{"compound": "orthorhombic InLiS₂", "system": "vacancy on the S sublattice (V_S), in the growth that favours it most", "method": "ML-r2SCAN+rVV10 with HSE06 band edges", "remark": "further charges may be stable", "defect formation energy E^f for a mid-gap Fermi level [eV]": 1.23}
{"compound": "1L-TiS₃/Sn (100)", "method": "ML-r2SCAN+rVV10", "unrelaxed work of separation W_sep [J/m2]": 0.43}
{"compound": "Bi3InS6", "space_group": "P21/m", "method": "ML-DD-r2SCANH with spin-orbit coupling", "predicted electronic band gap [eV]": 1.52}
{"compound": "orthorhombic Ag₅S₉Sb₄(100) slab", "space_group": "Cmcm", "method": "ML-r2SCAN+rVV10", "WF [eV]": 5.24}